{"compound": "monoclinic Gd2Mo4O15", "space_group": "P2_1/c, no. 14", "system": "N substitutional on O (N_O), growth conditions most conducive to defect formation", "method": "ML-r2SCAN with HSE06 band edges", "remark": "further charges may be stable", "formation energy with Fermi level in mid gap [eV]": 3.90}
{"compound": "Fr2Mo4O13", "space_group": "P-1", "system": "O vacancy", "method": "an ML model of the study of a defect (r2SCAN+rVV10, against HSE06's band edges, with one trapped carrier's self-interaction removed)", "remark": "further charges may be stable", "defect's formation energy in mid-gap, under the growth that favours it [eV]": 0.03}
{"compound": "triclinic Na2HfSi2O7", "space_group": "P-1, no. 2", "system": "N substitutional on O (N_O), growth conditions most conducive to defect formation", "method": "ML-r2SCAN with HSE06 band edges", "remark": "further charges may be stable", "formation energy with Fermi level in mid gap [eV]": 1.29}
{"compound": "Ba3(PO4)2", "space_group": "R-3m", "system": "La on Ba's site, in the growth that favours it most", "method": "ML-r2SCAN with HSE06 band edges", "remark": "further charges may be stable", "formation energy with Fermi level in mid gap [eV]": -0.14}
{"compound": "orthorhombic silicon disulfide", "space_group": "Ibam, no. 72", "system": "F substitutional on S (F_S), growth conditions most conducive to defect formation", "method": "ML-r2SCAN+rVV10 with HSE06 band edges", "remark": "further charges may be stable", "formation energy with Fermi level in mid gap [eV]": 1.93}
{"compound": "BaMg2MnIn2Se7", "space_group": "C2/c", "system": "interstitial Mn, in the growth that favours it most", "method": "ML-r2SCAN+rVV10 with HSE06 band edges", "remark": "further charges may be stable", "formation energy with Fermi level in mid gap [eV]": 0.87}
{"compound": "rhombohedral germanium diiodide", "space_group": "R-3m, no. 166", "system": "H in an interstitial position (H_i)", "method": "an ML model of the study of a defect (r2SCAN+rVV10, against HSE06's band edges)", "remark": "further charges may be stable", "defect's formation energy in mid-gap, under the growth that favours it [eV]": 1.72}
{"compound": "rhombohedral Ba3SrZn2W2O12", "space_group": "R3m, no. 160", "system": "vanadium substitutional on Sr, growth conditions most conducive to defect formation", "method": "ML-r2SCAN with HSE06 band edges", "remark": "further charges may be stable", "formation energy with Fermi level in mid gap [eV]": 1.26}
{"compound": "tetragonal Mg2BeZnS4", "space_group": "I-42m, no. 121", "system": "vacancy on the S sublattice (V_S), growth conditions most conducive to defect formation", "method": "ML-r2SCAN with HSE06 band edges", "remark": "further charges may be stable", "formation energy with Fermi level in mid gap [eV]": 2.24}
{"compound": "rhombohedral Bi6TeO12", "space_group": "R-3, no. 148", "system": "N substitutional on O (N_O), growth conditions most conducive to defect formation", "method": "ML-r2SCAN+rVV10 with HSE06 band edges", "remark": "further charges may be stable", "formation energy with Fermi level in mid gap [eV]": 3.13}
{"compound": "monoclinic NiHf11O24", "space_group": "P2, no. 3", "system": "F substitutional on O (F_O), growth conditions most conducive to defect formation", "method": "ML-r2SCAN with HSE06 band edges", "remark": "further charges may be stable", "formation energy with Fermi level in mid gap [eV]": -0.16}
{"compound": "monoclinic NdLiS2", "space_group": "P2_1/c, no. 14", "system": "vacancy on the Li sublattice (V_Li), growth conditions most conducive to defect formation", "method": "ML-r2SCAN with HSE06 band edges", "remark": "further charges may be stable", "formation energy with Fermi level in mid gap [eV]": 0.29}
{"compound": "cubic RhPSe", "space_group": "P2_13, no. 198", "system": "I substitutional on Se (I_Se), growth conditions most conducive to defect formation", "method": "ML-r2SCAN with HSE06 band edges", "remark": "further charges may be stable", "formation energy with Fermi level in mid gap [eV]": 2.47}
{"compound": "orthorhombic scandium niobate", "space_group": "Pnc2, no. 30", "system": "Cu substitutional on Nb (Cu_Nb), growth conditions most conducive to defect formation", "method": "ML-r2SCAN with HSE06 band edges", "remark": "further charges may be stable", "formation energy with Fermi level in mid gap [eV]": 1.53}
{"compound": "Bi6ZnO7(PO4)2", "space_group": "C2", "system": "N on O's site, in the growth that favours it most", "method": "ML-r2SCAN with HSE06 band edges", "remark": "further charges may be stable", "formation energy with Fermi level in mid gap [eV]": 2.79}
{"compound": "orthorhombic Al2SiO5", "space_group": "Pnma, no. 62", "system": "Mg substitutional on Al (Mg_Al), growth conditions most conducive to defect formation", "method": "ML-r2SCAN with HSE06 band edges", "remark": "further charges may be stable", "formation energy with Fermi level in mid gap [eV]": 0.08}
{"compound": "monoclinic Sc2MoO4(TeO3)2", "space_group": "P2_1/c, no. 14", "system": "vacancy on the Sc sublattice (V_Sc), growth conditions most conducive to defect formation", "method": "ML-r2SCAN+rVV10 with HSE06 band edges", "remark": "further charges may be stable", "formation energy with Fermi level in mid gap [eV]": 2.95}
{"compound": "orthorhombic LiCdAlP2", "space_group": "I2_12_12_1, no. 24", "system": "vacancy on the Li sublattice (V_Li), growth conditions most conducive to defect formation", "method": "ML-r2SCAN with HSE06 band edges", "remark": "further charges may be stable", "formation energy with Fermi level in mid gap [eV]": 0.36}
{"compound": "cubic Al4AsP3", "space_group": "P-43m, no. 215", "system": "Fe substitutional on Al (Fe_Al), growth conditions most conducive to defect formation", "method": "ML-r2SCAN with HSE06 band edges", "remark": "further charges may be stable", "formation energy with Fermi level in mid gap [eV]": 1.66}
{"compound": "rhombohedral Tl2Ga3Al3Te10", "space_group": "R32, no. 155", "system": "vacancy on the Al sublattice (V_Al), growth conditions most conducive to defect formation", "method": "ML-r2SCAN+rVV10 with HSE06 band edges", "remark": "further charges may be stable", "formation energy with Fermi level in mid gap [eV]": 1.05}
{"compound": "CsGe2Se3", "space_group": "P63/m", "system": "I on Se's site, in the growth that favours it most", "method": "ML-r2SCAN+rVV10 with HSE06 band edges", "remark": "further charges may be stable", "formation energy with Fermi level in mid gap [eV]": 1.24}
{"compound": "orthorhombic MgTe2O5", "space_group": "Pbcn, no. 60", "system": "Sb substitutional on Te (Sb_Te), growth conditions most conducive to defect formation", "method": "ML-r2SCAN with HSE06 band edges", "remark": "further charges may be stable", "formation energy with Fermi level in mid gap [eV]": 0.48}
{"compound": "orthorhombic AgZn2InS4", "space_group": "Pmn2_1, no. 31", "system": "antisite In on the Ag sublattice (In_Ag), growth conditions most conducive to defect formation", "method": "ML-r2SCAN with HSE06 band edges", "remark": "further charges may be stable", "formation energy with Fermi level in mid gap [eV]": 0.62}
{"compound": "orthorhombic Sr5(BO3)3F", "space_group": "Pnma, no. 62", "system": "vacancy on the F sublattice (V_F), growth conditions most conducive to defect formation", "method": "ML-r2SCAN with HSE06 band edges", "remark": "further charges may be stable", "formation energy with Fermi level in mid gap [eV]": -0.12}